Predictions of a model fitted to DFT for known or invented materials:

ML-PBEsol predicts that a Bi$_{2}$Si(201) slab (space group C2/c, No. 15) has a γ$_{surf}$ of 0.35 J m-2. ML-r²SCAN gives Ag3O2Se (space group Immm) a plasma frequency of 2.99 eV. ML-r²SCAN gives Ba at infinite dilution in Y (space group Fm$\bar{3}$m, No. 225) an E$_{sol}$ relative to the pure solute element of 0.98 eV. ML-r²SCAN predicts that Al3Co on amorphous ZrO2 with 4.5 O/nm² between them (remark: a learned potential made the glass; this method failed a lab check) has an effective metal work function of 3.60 eV. ML-r2SCAN with HSE06 band edges predicts that Ga$_{Sc}$ in ScInZnO$_{4}$ (space group Cmcm, No. 63) (remark: further charges may be stable) has an acceptor ionization energy (0/1-) of 3.72 eV. ML-r2SCAN+rVV10 gives Mg$_{5}$BaO$_{6}$ (space group C2/m, No. 12) a modulus of rigidity of 62 GPa. ML-r²SCAN predicts that Fe2TcTl (space group Cmcm) has an estimated energy gap of 0.00 eV. ML-r²SCAN predicts that In3Os on amorphous HfO2 (remark: a learned potential made the glass; this method failed a lab check) has an effective metal work function of 3.93 eV.